# ML estimates for known or invented materials

Calculations on Nb3Mo5 (space group #229) with ML-r²SCAN yield a shear modulus G of 96 GPa.
With ML-r²SCAN, we obtain for Sr14Sn3Bi12 (space group #155) an estimated E_gap of 0.52 eV.
With ML-HSE06 + spin-orbit coupling, we obtain for the interface of CdSe with GaP grown on MgS0.3125Te0.6875(001) (remark: this method failed a lab check) a band offset VBM(CdSe) − VBM(GaP) of -0.82 eV.
Calculations on Y2MgRh4Ge3 (space group P-4m2) with ML-r²SCAN yield a formation energy of -0.86 eV atom⁻¹.
Calculations on a neutral vacancy on the carbon sublattice (V_C) in Ti6GaC3 (space group #11) (in the carbon-rich limit) with ML-r²SCAN yield an E_form of 2.78 eV.
Calculations on amorphous Mo49Ti33La18 oxide with ML-r²SCAN (remark: a learned potential made the glass) yield a total dielectric constant (electronic + ionic) of 19.3.
With ML-r²SCAN, we obtain for the SiO2–Ni3Pt interface (remark: a learned potential made the glass) an unrelaxed work of separation of 0.75 J m⁻².
With ML-r2SCAN with HSE06's shift, we obtain for amorphous Ni53Zr47 oxide (remark: a learned potential made the glass; this method failed a lab check) an estimated Tauc band gap of 4.58 eV.
Calculations on a chlorine-on-oxygen substitution (Cl_O) in Cd3ZnO4 (space group #31) with ML-HSE (remark: further charges may be stable) yield a (+/0) donor level above the valence band of 1.26 eV.
With ML-HSE, we obtain for Rb3LiTh2Se6 (space group C2/m) an estimated E_gap of 3.22 eV.
Calculations on Ba4Se3(01-12) surface (space group #166) with ML-r2SCAN+rVV10 yield a surface energy γ of 0.44 J m⁻².
With ML-r2SCANh, we obtain for Zn3MoO6 (space group #143) (remark: without LO-TO splitting) an ω_max(Γ) of 871 1/cm.
Calculations on Zr3MoN6 (space group #36) with ML-DD-r2SCANH with spin-orbit coupling yield an estimated E_gap of 2.45 eV.
With ML-r2SCAN+rVV10, we obtain for non-crystalline Ta–Si–O (23.8 at.% Ta, 5.6 at.% Si and 70.6 at.% O) (remark: a learned potential made the glass) a tensile modulus of 85 GPa.
Calculations on P63/mmc Li3P(10-10) deposited on F-43m SiC(110) with ML-r2SCAN+rVV10 with HSE06 band edges yield a band offset VBM(Li3P) − VBM(SiC) of 0.68 eV.
Calculations on FrRbAs3 (space group #69) with ML-r2SCAN+rVV10 yield a valence-band hole effective mass of 0.59 m₀.